bismuth in rhodium at 700 K was studied in ML-r2SCAN, where its ΔG_seg at grain boundaries equals -0.92 eV.
barium in palladium at 500 K was studied in ML-r2SCAN, where its ΔG_seg at grain boundaries equals -1.47 eV.
Within ML-r2SCAN, La in Ni at 550 K is found to have a ΔG_seg at grain boundaries of -2.20 eV.
aluminum in tungsten at 500 K was studied in ML-r2SCAN, where its ΔG_seg at grain boundaries equals -0.57 eV.
carbon in nickel at 500 K was studied in ML-r2SCAN, where its ΔG_seg at grain boundaries equals -0.82 eV.
Within ML-r2SCAN, bromine in rhodium at 750 K is found to have a ΔG_seg at grain boundaries of -1.37 eV.
Y in Al at 750 K was studied in ML-r2SCAN, where its ΔG_seg at grain boundaries equals -0.91 eV.
carbon in platinum at 850 K was studied in ML-r2SCAN, where its ΔG_seg at grain boundaries equals -0.31 eV.
Within ML-r2SCAN, sulfur in aluminum at 750 K is found to have a ΔG_seg at grain boundaries of -1.03 eV.
H in Pd at 600 K was studied in ML-r2SCAN, where its ΔG_seg at grain boundaries equals -0.12 eV.
Within ML-r2SCAN, gold in aluminum at 800 K is found to have a ΔG_seg at grain boundaries of -0.43 eV.
Within ML-r2SCAN, bromine in molybdenum at 650 K is found to have a ΔG_seg at grain boundaries of -1.74 eV.
Within ML-r2SCAN, gold in copper at 800 K is found to have a ΔG_seg at grain boundaries of -0.32 eV.
Within ML-r2SCAN, zinc in nickel at 650 K is found to have a ΔG_seg at grain boundaries of -0.17 eV.
Within ML-r2SCAN, S in W at 500 K is found to have a ΔG_seg at grain boundaries of -2.94 eV.
hydrogen in cobalt at 600 K was studied in ML-r2SCAN, where its ΔG_seg at grain boundaries equals -0.22 eV.
aluminum in rhodium at 400 K was studied in ML-r2SCAN, where its ΔG_seg at grain boundaries equals -0.20 eV.
Within ML-r2SCAN, beryllium in copper at 500 K is found to have a ΔG_seg at grain boundaries of -0.41 eV.
Within ML-r2SCAN, nitrogen in tungsten at 800 K is found to have a ΔG_seg at grain boundaries of -2.78 eV.
zirconium in rhodium at 600 K was studied in ML-r2SCAN, where its ΔG_seg at grain boundaries equals -0.56 eV.
sodium in ruthenium at 600 K was studied in ML-r2SCAN, where its ΔG_seg at grain boundaries equals -0.94 eV.
Within ML-r2SCAN, magnesium in silver at 400 K is found to have a ΔG_seg at grain boundaries of -0.16 eV.
Within ML-r2SCAN, chlorine in gold at 800 K is found to have a ΔG_seg at grain boundaries of -0.51 eV.
Within ML-r2SCAN, osmium in tungsten at 650 K is found to have a ΔG_seg at grain boundaries of -1.23 eV.
Within ML-r2SCAN, B in Rh at 850 K is found to have a ΔG_seg at grain boundaries of -1.13 eV.
Within ML-r2SCAN, oxygen in aluminum at 750 K is found to have a ΔG_seg at grain boundaries of -0.30 eV.
K in Mo at 650 K was studied in ML-r2SCAN, where its ΔG_seg at grain boundaries equals -2.27 eV.
indium in iridium at 600 K was studied in ML-r2SCAN, where its ΔG_seg at grain boundaries equals -0.80 eV.
oxygen in palladium at 900 K was studied in ML-r2SCAN, where its ΔG_seg at grain boundaries equals -0.49 eV.
niobium in titanium at 450 K was studied in ML-r2SCAN, where its ΔG_seg at grain boundaries equals -0.25 eV.
Within ML-r2SCAN, thallium in aluminum at 750 K is found to have a ΔG_seg at grain boundaries of -0.74 eV.
strontium in molybdenum at 650 K was studied in ML-r2SCAN, where its ΔG_seg at grain boundaries equals -2.23 eV.